{"formula": "triclinic C14H14Cu2F2Te4", "sg": "P-1, triclinic", "xc": "ML-r²SCAN+rVV10", "maximum phonon frequency [1/cm]": 3112}